* film of Mo (110) on Sb2O3 (100): ML-r2SCAN+rVV10 with HSE06 band edges n-SBH 1.11 eV
* film of Cr (110) on NaTaO3 (120): ML-r2SCAN+rVV10 with HSE06 band edges n-SBH 0.00 eV
* film of Na (110) on Sc2Si2O7 (111): ML-r2SCAN+rVV10 with HSE06 band edges n-SBH 1.12 eV
* film of Pb (111) on ZnAl2O4 (001): ML-r2SCAN+rVV10 with HSE06 band edges n-SBH 2.32 eV
* Mg(0001) on TiO2-ended BaTiO3(001) (cubic perovskite structure): ML-r2SCAN+rVV10 with HSE06 band edges n-SBH -0.17 eV
* film of Hf (0001) on corundum-structured In2O3 (01−12): ML-r2SCAN+rVV10 with HSE06 band edges n-SBH -0.60 eV
* film of Sn (100) on Y2SiO5 (−111): ML-r2SCAN+rVV10 with HSE06 band edges n-SBH 2.92 eV
* film of TiAl (101) on Bi2O3 (−101): ML-r2SCAN+rVV10 with HSE06 band edges n-SBH 1.04 eV
* film of Re (0001) on BaF2 (111): ML-r2SCAN+rVV10 with HSE06 band edges n-SBH 3.20 eV
* film of Sn (100) on Si-terminated La2SiO5 (010): ML-r2SCAN+rVV10 with HSE06 band edges n-SBH 2.24 eV
* film of TiN (001) on LiYF4 (101): ML-r2SCAN+rVV10 with HSE06 band edges n-SBH 2.59 eV
* film of CuAu (101) on CaCO3 (10−14): ML-r2SCAN+rVV10 with HSE06 band edges n-SBH 4.04 eV